ordered Ag3Sb0.5As0.5 (Cmcm) was studied in ML-r2SCAN meta-GGA, where its single-crystal elastic constant C11 equals 117 GPa.
Na4 S9 Sn3 Sr1 (R3) was studied in ML-r2SCAN+rVV10, where its single-crystal elastic constant C11 equals 51 GPa.
Cu1 P2 Pd1 Zn4 (Amm2) was studied in ML-r2SCAN meta-GGA, where its single-crystal elastic constant C11 equals 162 GPa.
Fe5 Ge3 N3 Na2 Sr1 (Cmmm) was studied in ML-r2SCAN meta-GGA, where its single-crystal elastic constant C11 equals 160 GPa.
Within ML-r2SCAN meta-GGA, Cr2 Fe3 Hf1 (P21) is found to have a single-crystal elastic constant C11 of 234 GPa.
Within ML-r2SCAN meta-GGA, Ga3 Mo1 Pd2 (Cmmm) is found to have a single-crystal elastic constant C11 of 242 GPa.
Within ML-r2SCAN meta-GGA, Ag2 Ba2 Te5 W1 (P-1) is found to have a single-crystal elastic constant C11 of 47 GPa.
Within ML-r2SCAN meta-GGA, Ti3P-type Ta3Ge is found to have a single-crystal elastic constant C11 of 308 GPa.
Within ML-r2SCAN meta-GGA, Ge2 La4 Ni1 (R-3m) is found to have a single-crystal elastic constant C11 of 80 GPa.
Cd1 O1 Sr3 (P4/mmm) was studied in ML-r2SCAN meta-GGA, where its single-crystal elastic constant C11 equals 58 GPa.
Hf1 Ru1 V1 Y1 (P21212) was studied in ML-r2SCAN meta-GGA, where its single-crystal elastic constant C11 equals 175 GPa.
Within ML-r2SCAN meta-GGA, Ga2 La1 Pd4 Si1 (R-3m) is found to have a single-crystal elastic constant C11 of 190 GPa.